{"compound": "Sc0.9Zr0.1O1.55 on a 1L MoS2 substrate", "method": "ML-r²SCAN with hybrid band edges", "remark": "a learned potential made the glass; this method failed a lab check", "conduction band offset (Sc0.9Zr0.1O1.55 relative to MoS2) [eV]": 2.72}
{"compound": "amorphous Ga10Si21Se32S37", "method": "an ML model of a learned potential", "ρ [g/cm³]": 2.72}